Machine-learning estimates for real and hypothetical materials (not first-principles results):

With ML-r²SCAN+rVV10, we obtain for a-La0.72Hf0.23Zr0.05O1.093N0.364 (remark: a learned potential made the glass) a mean coordination of the cations of 5.99.
Calculations on Ag1 Co1 S4 Sn1 (Imma) with ML-DFT (r2SCAN) yield a refractive index of 3.27.
Calculations on Cs7SbTe2 (Cmc21) with ML-r²SCAN+rVV10 yield a density of 4.05 g/cm³.
With ML-r²SCAN+rVV10 shifted to the HSE06 gap, we obtain for Ba1 In4 Sb2 Te4 (C2/c) a refractive index at 589 nm (along c) of 4.26.